Calculated results with some random noise added

* wurtzite GaN [P63mc], Mn at a Ga site next to O in place of one N atom: approximate HSE06 ε(+2/+1) above the valence band maximum -0.34 eV
* zircon (ZrSiO4), first-neighbour pair formed by N at a site normally held by O and Al at a site normally held by Si: approximate HSE06 ε(-1/-2) − E_V 2.74 eV
* zinc-blende GaAs, Si on As's site next to a vacancy of Ga: approximate HSE06 (remark: Si_As–v_Ga(0) can rearrange into a lower defect; Si_As–v_Ga can rearrange into a lower defect; v_Ga can rearrange into a lower defect) neutral complex dissociation energy 0.79 eV
* ferroelectric orthorhombic HfO2, vacancy of Hf next to a vacancy of O: approximate HSE06 (remark: the host may rearrange around v_Hf–v_O(+1); the host may rearrange around v_Hf–v_O(0)) distance of the +1/0 level below the conduction band 4.78 eV
* monoclinic ZrO2, Al_Zr-Mg_Zr pair: approximate HSE06 (remark: the host may rearrange around Al_Zr–Mg_Zr(+2); the host may rearrange around Al_Zr(+1); the host may rearrange around Mg_Zr(+1)) binding energy associated with Al_Zr(+1) + Mg_Zr(+1) → Al_Zr–Mg_Zr(+2) 0.7 eV
* bixbyite In2O3, Mg_In with a neighbouring V_In carrying total charge -4: approximate HSE06 (remark: The guest and the vacancy have formal charges of one sign, so they may repel, and be kept together only by the definition) activation energy for migration (in all three dimensions) 1.59 eV
* CuAu-I ordered InGaAs2, beryllium replacing a gallium atom paired with tin replacing an indium atom, an ordered alloy: approximate HSE06 (remark: Be_Ga–Sn_In(0) can rearrange into a lower defect) energy gain upon Be_Ga(-1) + Sn_In(+1) → Be_Ga–Sn_In(0) 0.77 eV
* InGaZnO4 [P2/m], N_O-V_Zn pair, an ordered alloy: approximate HSE06 (remark: the host may rearrange around N_O–v_Zn(+1); N_O–v_Zn can rearrange into a lower defect; the host may rearrange around v_Zn(+1); a lower state of v_Zn(+1) may be missing) binding energy (positive if they attract) (N_O(0) + v_Zn(+1) → N_O–v_Zn(+1)) 3.26 eV
* zinc-blende GaP, complex of Cd substituting for Ga and substitutional Cd on the Ga sublattice: approximate HSE06 energy released by the reaction Cd_Ga(-1) + Cd_Ga(-1) + h⁺ → Cd_Ga–Cd_Ga(-1) 0.76 eV
* wurtzite AlN, 1NN complex of a single Zn atom replacing Al with a vacant Al site: approximate HSE06 (remark: Zn_Al–v_Al(-4) may not be converged; Zn_Al–v_Al can rearrange into a lower defect) transition level below conduction band (-3/-4) 1.91 eV
* HfZrO4 [Pc], Mg occupying one Hf site immediately neighbouring an extra H atom between lattice sites, an ordered alloy: approximate HSE06 (remark: the host may rearrange around Mg_Hf–H_i(+1); the host may rearrange around Mg_Hf(0)) fixed-charge binding energy (q = +1) 1.37 eV
* rutile SnO2 [P42/mnm], gallium replacing a tin atom next to substitutional nitrogen on the oxygen sublattice: approximate HSE06 (remark: Ga_Sn–N_O(+3) has rearranged away from the named sites; N_O(+4) may not be converged; the host may rearrange around N_O(+4)) stabilization energy of the pair in Ga_Sn(-1) + N_O(+4) → Ga_Sn–N_O(+3) 4.05 eV
* diamond cubic Si, nearest-neighbor pair of a Cl_i interstitial and Sb substituting for Si: approximate HSE06 (remark: Sb_Si–Cl_i(+2) is lower with its parts further apart) ε(+2/0) above the valence band maximum 0.48 eV
* α-Al2O3 [R-3c], Cl_O-Zr_Al pair: approximate HSE06 energy of the +2/+1 transition above the valence band top 4.96 eV
* rhombohedral LaAlO3, Ca_La-V_O pair: approximate HSE06 binding energy (positive if they attract) (Ca_La(-1) + v_O(0) → Ca_La–v_O(-1)) 0.04 eV
* ZnSe, Si_Zn + V_Zn complex with charge 0, zinc-blende: approximate r2SCAN kinetic barrier to long-range diffusion (in all three dimensions) 2.28 eV
* β-Ga2O3, interstitial H atoms in charge state +1: approximate HSE06 long-range migration barrier (along [0 1 0]) 0.21 eV
* SiC [P63mc], interstitial chromium diffusion, 4H, charge 0: approximate HSE06 (remark: At the highest saddle the closed shell isn't the lowest electronic state; If the spin changes on the way, to 2 unpaired electrons, the barrier in r2SCAN in the smaller cell could be as low as 3.01 eV; If the spin changes on the way, to 4 unpaired electrons, the barrier in r2SCAN could be as low as 2.60 eV; If the spin changes on the way, to 4 unpaired electrons, the barrier in HSE06 could be as low as 2.50 eV) energy barrier for diffusion (excluding formation) (within the (0 0 1) plane) 3.08 eV
* beta-Si3N4, C_N-Hf_Si pair: approximate HSE06 ε(0/-1) above the valence band maximum 2.04 eV
* rutile GeO2 [P42/mnm], 1NN complex of a single Ge vacancy with one H atom in an interstitial position: approximate HSE06 (remark: the host may rearrange around v_Ge–H_i(0); v_Ge–H_i can rearrange into a lower defect; v_Ge(0) can rearrange into a lower defect; the host may rearrange around v_Ge(0); v_Ge can rearrange into a lower defect) binding energy, neutral complex from neutral partners 4.63 eV
* hexagonal La2O3, Zr_La-O_i complex: approximate HSE06 transition level above valence band (+1/-1) 2.29 eV
* bcc elemental tantalum [Im-3m], vacancy-mediated vanadium diffusion on the tantalum sublattice: approximate r2SCAN energy barrier for three-dimensional migration 0.98 eV
* Ge [Fd-3m], Sn migration by the interstitial mechanism, diamond-cubic, charge +2: approximate r2SCAN kinetic barrier to long-range diffusion (in all three dimensions) 0.94 eV
* SrTiO3 [I4/mcm], He interstitial in charge state 0, tetragonal: approximate HSE06 kinetic barrier to long-range diffusion (in all three dimensions) 1.11 eV